# ML estimates for materials that may not exist

Task: estimate the ML-r2SCAN+rVV10 result for CaS (100) on a CuInTe2 (001) substrate.
Answer: shortest distance across 2.83 Å

Q: What does ML-r2SCAN+rVV10 give for Ru (10-11) on a Mg (0001) substrate?
A: The shortest distance across is 2.58 Å.

Q: What does ML-r2SCAN+rVV10 give for Ca2SiO4 (100) on a Ru (10-10) substrate?
A: The shortest distance across is 2.10 Å.

Q: What does ML-r2SCAN+rVV10 give for hexagonal MoTe2 (0001) on a Mo2N (001) substrate?
A: The shortest distance across is 2.85 Å.